Estimated by a model fitted to DFT

estimated r2SCAN+rVV10 predicts that tungsten disilicide (001)/GeAsSe(001) (remark: this method failed a lab check: work of separation) has a separation work of 0.7 J/m².
estimated r2SCAN+rVV10 predicts that Be(0001) on LaInO3(100) (orthorhombic perovskite structure) (remark: this method failed a lab check: a work of adhesion's change between two substrates) has an ideal work of separation (W_sep) of 1.9 J/m².
estimated r2SCAN+rVV10 predicts that ThGe(100)/strontium disulfide (112) (remark: this method failed a lab check: work of separation) has a separation work of 1.2 J/m².
estimated r2SCAN+rVV10 predicts that sodium(111)/tantalum oxynitride (100) (remark: this method failed a lab check: work of separation) has a separation work of 1.2 J/m².
estimated r2SCAN+rVV10 predicts that Fm-3m Rh(100) on R-3m RbErS2(10-11) (remark: this method failed a lab check: work of separation) has a separation work of 1.5 J/m².
estimated r2SCAN+rVV10 gives aluminum diboride (101̄1)/beryllium oxide (112̄0) (remark: this method failed a lab check: work of separation) a separation work of 0.6 J/m².
estimated r2SCAN+rVV10 gives molybdenum(111)/HfMo₂(111) a separation work of 5.3 J/m².
estimated r2SCAN+rVV10 predicts that Co₂Al₉(101)/lithium(111) has a separation work of 2 J/m².